Estimates, from a fitted model

# ML-estimated enthalpy of formation [eV/atom]; ML-estimated atomic volume Ω [Å³ per atom]; ML-estimated total thermal conductivity [W m⁻¹ K⁻¹]; ML-estimated thermal expansion coefficient [ppm/°C]
CuNO3, -0.39 12.04 2.32 23.4
La2AlCo9, -0.16 14.89 11.1 11.0
Te2SiH4O10, -1.45 10.41 2.55 16.4
GdCo4Pb, -0.16 15.39 11.3 13.7
DyTa2, 0.00 22.0 10.8 6.2
Tl2Se3, -0.23 28.1 0.54 20.4
RuI2, -0.21 30.1 3.06 16.7
Cs3WN3, -0.53 25.7 1.21 22.4